# Neural-network predictions for possibly hypothetical materials

Calculations on a (3-1-21) slab of trigonal YGa3Te6 in P-31c, No. 163 with ML-r2SCAN+rVV10 yield a VBM depth below vacuum of 5.54 eV.

With ML-r2SCAN+rVV10, we obtain for a (1 1 2) slab of monoclinic BaMnSe2 in P21/c, No. 14 a VBM depth below vacuum of 4.49 eV.

Calculations on a (1 1 -2) slab of triclinic InPSe2S2 in P-1, No. 2 with ML-r2SCAN+rVV10 yield a VBM depth below vacuum of 6.20 eV.

With ML-r2SCAN+rVV10, we obtain for the (20-1) surface of SrZn(CN2)2 in C2/c a VBM depth below vacuum of 5.44 eV.

Calculations on a (2-1-12) slab of trigonal CaMnO3 in P-31m, No. 162 with ML-r2SCAN+rVV10 yield a VBM depth below vacuum of 5.69 eV.

Calculations on a (0 0 1) slab of tetragonal Fr2CdGeTe4 in I-42m, No. 121 with ML-r2SCAN+rVV10 yield a VBM depth below vacuum of 3.50 eV.

Calculations on a (0001) slab of trigonal Na2Nb4Mo2O17 in P-3m1, No. 164 with ML-DFT-r2SCAN yield a VBM depth below vacuum of 7.89 eV.

Calculations on the (100) surface of LaY7Sc16O24F24 in Imm2 with ML-DFT-r2SCAN yield a VBM depth below vacuum of 6.15 eV.